ML estimates for materials that may not exist (not simulated directly)

Crystal & Space group & Theory & Shear modulus of elasticity [GPa] \\
\hline
ordered Mg$_{0.5}$Cd$_{0.5}$Se & P3m1 & ML-r²SCAN+rVV10 & 15.0 \\
LaNiPt2Ga2 & P-3m1 & ML-r2SCAN & 37.3 \\